{"formula": "Ca₆La₄Y₈As₉S₆", "sg": "I4/mmm", "xc": "ML-r2SCAN+rVV10", "K_0 [GPa]": 73}